Machine-learning estimates, not calculations

HfO2 in Pca21, Fe_Hf-Mn_i pair by ML-predicted HSE06 (remark: shallow levels aren't counted) → transition level above valence band (+2/+1) 2.21 eV